crystal, symmetry, functional, result
Zn3Ir2Ca3, Cmcm, ML-r²SCAN, worst-axis ρ_0λ 41 ×10⁻¹⁶ Ω m²
BaAg2MgSePd3, P1, ML-r²SCAN, vibrational free energy F_vib at T = 1000 K -498 meV/atom
Sr2Ce4SO3F8, P2, ML-r²SCAN, gap to the next-higher conduction band in the same spin channel 0.0 eV
Zn3AuRh2Sc3, P-62m, ML-r²SCAN, energy of the lowest plasmon mode 12 eV
Mn3MoGe, P3m1, ML-r²SCAN, energetic preference for ferromagnetism over the lowest-lying alternative ordering -94 meV per magnetic atom
LaY2Co6, P6/mmm, ML-r²SCAN, interband contribution to ε_2 at 0.5 eV 27
"Ga0.625In0.375Sb/AlSb, pseudomorphic on GaSb(001)", -, ML-HSE06 + SOC, estimated band gap E_g of AlSb 1.5 eV
Cr2Co3Zn, P4/mmm, ML-r²SCAN, R at λ = 633 nm 57 %
PtCu3Al11Y6, Immm, ML-r²SCAN, minimum unscreened plasma energy over polarizations 2.3 eV
Co15Ti2Nb2, R-3m, ML-r²SCAN, spin polarisation at the Fermi level -45 %
Bi5Y3O12, Fmm2, ML-r²SCAN shifted to the HSE06 gap, coefficient of direct absorption for 589 nm light 0 per μm
NiAlMg30O32, P4/mmm, ML-r²SCAN, estimated E_gap with SO coupling 0.8 eV
ZnC10O2H8Br2, Cmmm, ML-HSE06, electronic polarizability α_e 26 Å³ per formula unit
V3TlO8, P21/m, ML-r²SCAN, Debye sound velocity v_D 2.1 km/s
Ti3SnO8, P2/m, ML-r²SCAN, high-frequency edge of the phonon DOS 829 cm⁻¹
ScY2LaSb4, Pmm2, ML-r²SCAN, A^U 0.9